Estimates, from a fitted model

Columns: ML-estimated electronic permittivity; ML-estimated bulk modulus [GPa]; ML-estimated fundamental gap [eV]; ML-estimated Vickers hardness [GPa]
NaMnFe3Mo2O12 | 4.50 100 1.7 5.7
CoBO3 (Cmc21) | 4.91 180 2.2 16.5
Pb0.62Ge0.38Te | 25.3 34 0.47 0.77
Ni2C5O9 | 2.96 55 3.8 4.25
Fe8Cl3O10 | 5.2 69 2.0 5.2
Al0.12Ga0.38In0.5P0.34As0.66 | 10.1 70 1.4 5.2
Ti3ZnO7 | 4.84 170 3.3 8.5
Cd3Pt2I8Br6 | 5.5 16 1.8 0.87
Pr2CuS4 | 7.8 73 1.8 3.35
NaBaCl3 (Pm-3m) | 2.74 27 7.6 0.443
Cd0.4Pd0.6O | 8.4 160 1.1 4.66
Cs3Ni2O4 | 3.68 33 1.3 2.74
Dy4O3N2 | 5.1 140 2.6 11.6
NdHoO3 | 4.15 150 5.3 7.3
Sn3PbI8 | 7.5 18 2.2 0.498
K4BaPbS5 | 4.05 22 2.1 1.13